Machine-learning estimates, not calculations

- Cr5B3(001) on AlAs(110): surrogate r2SCAN+rVV10 (remark: this method failed a lab check: work of separation) work of separation 3.2 J m-2
- Pnnm CrB4(001) on I41/amd TiO2(101): surrogate r2SCAN+rVV10 (remark: this method failed a lab check: work of separation) work of separation 1.53 J m-2
- C2/m CoGe(100) on P63/mmc K3Sb(10-11): surrogate r2SCAN+rVV10 (remark: this method failed a lab check: work of separation) work of separation 0.93 J m-2
- Sc3InN(100) on CuTe(001): surrogate r2SCAN+rVV10 work of separation 1.64 J m-2
- Pt(111) on IrSi(011): surrogate r2SCAN+rVV10 work of separation 3.53 J m-2
- ScB2(10-11) on CoGa3(001): surrogate r2SCAN+rVV10 work of separation 2.98 J m-2
- Os(0001) on V2C(111) (ζ-Fe2N structure): surrogate r2SCAN+rVV10 (remark: this method has passed no lab check, and failed one on pairs that react) work of separation 4.76 J m-2
- P63/mmc Hf3Al3C5(0001) on I4/mcm CuAl2(101): surrogate r2SCAN+rVV10 work of separation 2.27 J m-2
- Hf(10-11) on SiC(100) [F-43m]: surrogate r2SCAN+rVV10 (remark: this method failed a lab check: work of separation) work of separation 5.8 J m-2
- Ra(110) on Ho(0001): surrogate r2SCAN+rVV10 work of separation 1.23 J m-2
- ZrMo2(110) on LaTaO4(001): surrogate r2SCAN+rVV10 (remark: this method failed a lab check: work of separation) work of separation 2.2 J m-2
- Tm(10-11) on WC(10-11): surrogate r2SCAN+rVV10 work of separation 3.79 J m-2
- Sn(101) on Sc5Si3(10-10): surrogate r2SCAN+rVV10 work of separation 2.33 J m-2
- RuAl(110) on PtSb(10-11): surrogate r2SCAN+rVV10 work of separation 2.77 J m-2
- P21/m HfS3(001) on I4/mmm Sr3Ti2O7(001): surrogate r2SCAN+rVV10 work of separation 0.39 J m-2
- Al3Sc(111) on NiGe(111) (MnP structure): surrogate r2SCAN+rVV10 (remark: this method has passed no lab check, and failed one on pairs that react) work of separation 2.36 J m-2
- Ru(10-10) on Ta4N5(100): surrogate r2SCAN+rVV10 work of separation 3.79 J m-2
- RuAl(110) bonded to TiC(110): surrogate r2SCAN+rVV10 (remark: this method has passed no lab check, and failed one on pairs that react) work of separation 4.61 J m-2
- HfC(100) on Mo3Al2C(100): surrogate r2SCAN+rVV10 work of separation 3.22 J m-2
- PrCd(100) on BaZrO3(100): surrogate r2SCAN+rVV10 (remark: this method failed a lab check: work of separation) work of separation 1.67 J m-2
- ZrC(100) on Pt(110): surrogate r2SCAN+rVV10 work of separation 3.74 J m-2
- Ag2F(01-11) on Be(0001): surrogate r2SCAN+rVV10 work of separation 1.92 J m-2
- Pt2Si(100) on Be(0001): surrogate r2SCAN+rVV10 work of separation 3.27 J m-2
- ZnSnSb2(100) on InGaN2(100) [wurtzite (11-20)]: surrogate r2SCAN+rVV10 work of separation 0.98 J m-2
- Nb(110) on ScPO4(100) (zircon structure): surrogate r2SCAN+rVV10 (remark: this method failed a lab check: a work of adhesion's change between two substrates) work of separation 1.16 J m-2
- Zr2InN(0001) on Re(10-11): surrogate r2SCAN+rVV10 work of separation 5.19 J m-2
- Cr2AlC(0001) on WC(10-10): surrogate r2SCAN+rVV10 work of separation 5.9 J m-2
- HfGe2(021) on FePt(001): surrogate r2SCAN+rVV10 work of separation 3.63 J m-2
- NbSi2(10-10) on Hf(10-10): surrogate r2SCAN+rVV10 work of separation 4.99 J m-2
- Ba5Nb4O15(0001) on ZnGa2O4(111): surrogate r2SCAN+rVV10 work of separation 2.08 J m-2
- hexagonal Co(0001) on AuSn(10-10): surrogate r2SCAN+rVV10 work of separation 2.3 J m-2
- SrPd5(0001) on ilmenite-type CaSnO3(01-12): surrogate r2SCAN+rVV10 (remark: this method failed a lab check: work of separation) work of separation 1.36 J m-2